{"formula": "monoclinic P2S5", "sg": "No. 15", "case": "300 K", "xc": "ML-r2SCAN meta-GGA", "phonon thermal conductivity of the isotopically pure crystal [W m⁻¹ K⁻¹]": 1.47}